Neural-network predictions (not simulated directly)

When the (001) surface of Rb2PtI2Br4 (I4/mmm) (from the bulk band edges) is calculated with ML-r²SCAN+rVV10, the ionization potential is 5.78 eV.
When amorphous C:H (50 at.% H, 1.823 g/cm3) is calculated with ML-r²SCAN+rVV10 (remark: a learned potential made the glass), the Young's modulus is 117 GPa.
When CsFr3Se2 (P4_2/mnm) is calculated with ML-hybrid DFT (HSE06), the predicted band gap is 2.01 eV.
When TiFr2F6 (I4_1/a) is calculated with ML-DFT (r2SCAN), the bulk modulus is 22.2 GPa.